# Machine-learning estimates for possibly hypothetical materials

Within ML-HSE06 hybrid DFT, Pa2IrO7 (protactinium iridium oxide) (#136) is found to have an estimated bandgap of 1.4 eV.
Cs2AgZn(TeCN)5 (#31) was studied in ML-HSE06 hybrid DFT, where its estimated bandgap equals 2.6 eV.